Surrogate-model predictions

| formula | theory | remark | interfacial work of separation [J m-2] |
|---|---|---|---|
| Tc (0001)/RhF3 (01-12) interface | surrogate r2SCAN+rVV10 | this method failed a lab check: work of separation | 2.3 |
| PtP2 (110)/InI (010) interface | surrogate r2SCAN+rVV10 | - | 0.8 |
| TiSe (10-10)/SrNiF6 (11-20) interface | surrogate r2SCAN+rVV10 | this method failed a lab check: work of separation | 2.5 |
| ThNi2 (10-11)/Ru (0001) interface | surrogate r2SCAN+rVV10 | - | 4 |
| RuSi (100)/SnO2 (110) interface | surrogate r2SCAN+rVV10 | - | 1.7 |
| Au (111)/Cs2TeCl6 (111) interface | surrogate r2SCAN+rVV10 | this method failed a lab check: work of separation | 0.4 |
| LaPt2 (110)/ZrB2 (10-11) interface | surrogate r2SCAN+rVV10 | - | 3.1 |
| film of Cu3Au (111) on TiSi-terminated Ti5Si3 (10−11) | surrogate r2SCAN+rVV10 | this method has passed no lab check, and failed one on pairs that react | 3.1 |
| Ir4Si5 (100)/Ho (0001) interface | surrogate r2SCAN+rVV10 | - | 3.8 |
| TaSi2 (0001)/Cs2SnCl6 (111) interface | surrogate r2SCAN+rVV10 | this method failed a lab check: work of separation | 0.9 |
| TiS2 (0001)/AlO2H (100) interface | surrogate r2SCAN+rVV10 | - | 0.3 |
| LaMg3 (111)/CuAlSe2 (101) interface | surrogate r2SCAN+rVV10 | this method failed a lab check: work of separation | 1.4 |
| WN (10-10)/PbSe (110) interface | surrogate r2SCAN+rVV10 | this method failed a lab check: work of separation | 0.6 |
| InVO4 (010)/hexagonal MoS2 (0001) interface | surrogate r2SCAN+rVV10 | - | 0.3 |
| Fddd RuAl2(101) on Pnma SrCaSi(001) | surrogate r2SCAN+rVV10 | - | 1.8 |
| SrWO4 (101)/GaGeTe (0001) interface | surrogate r2SCAN+rVV10 | - | 0.3 |
| Pt (100)/InGaAs2 (100) [zincblende (110)] interface | surrogate r2SCAN+rVV10 | this method failed a lab check: work of separation | 3.1 |
| Fe3Al2Si4 (010)/RhTe (10-10) interface | surrogate r2SCAN+rVV10 | - | 2.4 |
| R-3m TlErS2(0001) on Fd-3m Ge(110) | surrogate r2SCAN+rVV10 | - | 0.4 |
| Pt2Ge (11-21)/Pt3Si (11-1) interface | surrogate r2SCAN+rVV10 | - | 2.9 |
| Hf2Si (001)/Ta5B6 (010) interface | surrogate r2SCAN+rVV10 | - | 5.3 |
| YPt3 (100)/WSi2 (101) interface | surrogate r2SCAN+rVV10 | - | 4.5 |
| Er (0001)/Y5Si3 (10-10) interface | surrogate r2SCAN+rVV10 | - | 2.6 |
| CaCd2P2 (0001)/Rb2O (111) interface | surrogate r2SCAN+rVV10 | - | 0.6 |